Neural-network predictions.

ML-r²SCAN+rVV10 with HSE06 band edges run on Mo(110) on PbWO4(101) (scheelite structure) finished: barrier height ΦBn = 1.41 eV
ML-r²SCAN+U run on MgFe₂PtO₆ in #146 finished: valence-band hole effective mass = 3.7 m0
ML-r²SCAN+rVV10 with HSE06 band edges run on lithium orthoniobate (110)/gallium phosphide (110) interface finished: valence band offset ΔEv (positive if lower in GaP) = -2.94 eV
ML-r2SCAN run on Mo3Pd on amorphous HfO2 (remark: a learned potential made the glass) finished: W_sep (unrelaxed) = 2.21 J/m^2
ML-r2SCAN run on La₂Y₅In₄GaAg₇Ir in #143 finished: formation enthalpy = -0.51 eV per atom
ML-r2SCAN run on crystalline Zr₃CrN₄/a-ZrO₂, with 7 O/nm² at the interface (remark: a learned potential made the glass; this method failed a lab check) finished: effective gate work function φm,eff = 4.41 eV
ML-r²SCAN+rVV10 with HSE06 band edges run on MgHgAs₄ in #5, antisite Mg on the Hg sublattice, under the most favorable growth conditions for the defect (remark: further charges may be stable) finished: defect formation energy E^f for a mid-gap Fermi level = 0.19 eV
ML-r²SCAN+rVV10 run on monolayer GaS on Mo(111) finished: Wad (unrelaxed) = 2.59 J/m^2
ML-r2SCAN run on La₂MgOsO₆ in #148, (101̄1) surface, from the bulk band edges finished: E_vac − E_VBM = 2.71 eV
ML-r²SCAN+rVV10 run on Y₄InNi₆Ge₃SbTe₁₇ in #166 finished: free-carrier plasma frequency = 1.43 eV
ML-HSE06 run on InAl₇As₈ in #216, Zr-for-Al substitution (remark: further charges may be stable) finished: E(0/-) - E_VBM = 1.97 eV
ML-HSE06 run on Hg2GeF8 in C2/m finished: electronic part of the relative permittivity (εel) = 2.59